Properties predicted by machine learning for materials that may not exist (not first-principles results).

At the ML-r2SCAN meta-GGA level, the Ag(In) alloy at 650 K shows a free energy of segregation to grain boundaries of -0.12 eV.
At the ML-r2SCAN meta-GGA level, the interface between crystalline W₃TaN₄ and a-HfO₂ (remark: a learned potential made the glass) shows a unrelaxed work of separation of 1.36 J/m².
At the ML-r2SCAN meta-GGA level, the Ca-Ir-In compound Ca₆IrIn₂ [P6̄2m] shows a bulk modulus of 33.6 GPa.
At the ML-r2SCAN with HSE06's shift level, amorphous zirconium zinc phosphorus oxide (Zr₀.₄Zn₀.₃₆P₀.₂₄O₁.₇₆) (remark: a learned potential made the glass; this method failed a lab check) shows a predicted Tauc gap of 5.25 eV.